Na3TaO4 [C2/c], (001) surface, from the bulk band edges by ML-r2SCAN => ionization potential (IP) 5.61 eV
TlTiSbO6 [P312] by ML-r2SCAN => average lattice thermal conductivity κL at 300 K without isotope scattering (Boltzmann transport equation, r2SCAN) 6.5 W/(m K)
NiP4S2O15 [Pbcn] by ML-r2SCAN (remark: without LO-TO splitting) => highest Γ-point phonon frequency 1456 1/cm
F-43m ZnSe (110) on top of P4_2/mnm FeGa3 (001) by ML-r²SCAN+rVV10 with HSE06 band edges => valence band offset of ZnSe with respect to FeGa3 -0.89 eV
MgTaRu2 [Fm-3m] by ML-r2SCAN => plasma frequency 5.41 eV
amorphous SiO2/HfO2 gate stack with 50% Dy–50% W oxide dipole layer by ML-r2SCAN (remark: a learned potential made the glass; this method failed a lab check; the HfO2 is largely crystalline) => shift in threshold voltage -0.214 V
Ni-Rh-Zn-Ba compound NiRhZnBa [Pmmm] by ML-r2SCAN => modulus of rigidity (G) 28.6 GPa
a-Ge10As16W3S71 by ML-r²SCAN+rVV10 (remark: a learned potential made the glass) => formation energy E_f -0.12 eV/atom
MgY/AlGaN2 (0001) contact by ML-r2SCAN => areal energy density of the interface -0.58 J/m2
TaN (100)/ML TiS3 by ML-r²SCAN+rVV10 => rigid work of separation 3.84 J/m2
Pm-3m KMgF3 (100)/P-43m Cu3TaS4 (100) interface by ML-r²SCAN+rVV10 (remark: this method failed a lab check) => ideal work of separation (W_sep) 0.67 J/m2
Ir2Ge3 [I4] by ML-r2SCAN => K0 158 GPa